glassy Te-Ga-As (28 at.% Ga and 3 at.% As, balance Te) / ML-r²SCAN with HSE06's shift (remark: a learned potential made the glass; this method failed a lab check) / estimated Tauc optical gap 0.76 eV
monoclinic BrLa₃O₈Si₂ in C2/c, La vacancy (V_La) diffusion, ion charge: 3, path: the easiest / ML-HSE06 on a learned potential's paths / barrier height for migration 2.73 eV
Pt(111) on a CuAlO₂(01−12) substrate / ML-r²SCAN+rVV10 (remark: this method failed a lab check) / work of separation (WoS) 1.36 J/m^2
monoclinic BaCuF₅ (10-2) surface in C2/c, from the bulk band edges / ML-HSE06 / VBM depth below vacuum 9.28 eV